# Properties predicted by machine learning (not first-principles results)

Rh (111)/Hf-terminated SrHfO3 (010) interface / ML-r²SCAN+rVV10 with HSE06 band edges / n-SBH: 2.93 eV
NiAl(110) on Nb2O5(100) (B-type pentoxide structure) / ML-r²SCAN+rVV10 with HSE06 band edges / n-SBH: 0.36 eV
Ni(111) on ZnF2(110) (rutile structure) / ML-r²SCAN+rVV10 with HSE06 band edges / n-SBH: 1.69 eV
Tl (0001)/CuAlO2 (01−12) interface / ML-r²SCAN+rVV10 with HSE06 band edges / n-SBH: 1.22 eV